Rough figures, taken from calculations and perturbed at random

formula	space group	case	functional	position of the +2/+1 level above the VBM [eV]
4H-SiC	P63mc	O substituting for C adjacent to C substituting for Si	approximate HSE06	1.91